rhombohedral ZnSnF6(01-12) on a cubic SiC2N4(100) substrate / ML-r²SCAN+rVV10 with HSE06 band edges / conduction band discontinuity ΔE_c (positive if higher in ZnSnF6) -2.27 eV
cubic BaZrO3(100) on a trigonal SrMg2N2(0001) substrate / ML-r²SCAN+rVV10 with HSE06 band edges / conduction band discontinuity ΔE_c (positive if higher in BaZrO3) -0.46 eV
hexagonal WS2(0001) on a trigonal CaCd2As2(0001) substrate / ML-r²SCAN+rVV10 with HSE06 band edges / conduction band discontinuity ΔE_c (positive if higher in WS2) -0.53 eV
orthorhombic CaBr2(110) on an orthorhombic BeSiN2(010) substrate / ML-r²SCAN+rVV10 with HSE06 band edges / conduction band discontinuity ΔE_c (positive if higher in CaBr2) -0.85 eV